Estimates, from a fitted model

Columns: ML-estimated static permittivity; ML-estimated mean atomic volume [Å^3]
NdLaSe3, 21.1 27
Ba2Cu(ClO)2, 9.5 20
NbCrS4 (P42/mnm), 21.1 18.2
Bi0.56Y0.44VO4, 25.8 13.6
Pt3Bi2O9, 15.5 12.6
PdLa2BaS5 (P4/mbm), 20.9 24
Rb0.12K3.88PbBr6, 8.6 35
Ga3KO5, 8.9 13.4
MgPrSbO, 21.6 22
K2O19Pb6Sc3Ta3, 157 14.4
MgSrSiO4, 8.6 13.0
Be0.24Mg0.76O, 9.7 8.8
K0.5Rb0.5O1.87, 6.2 19.7
Co2Sm2SiS2O5, 14.1 14.4
Li0.92Ag0.08F, 7.8 9.1
TiSiBi2O7, 68 13.2
CaZrO0.44S2.56, 37.4 20
YCu4B3O10, 8.7 10.6
FePrS3, 22.5 19.9
Cs0.3Rb0.7Cl, 5.4 36
V3Ca2O9, 10.5 12.6
Na0.35Ag1.65MoO4, 9.5 14.1
PbMn0.9S0.1O3, 51 12.9
Fe2.59Al0.25Sm0.08O4, 19.6 10.4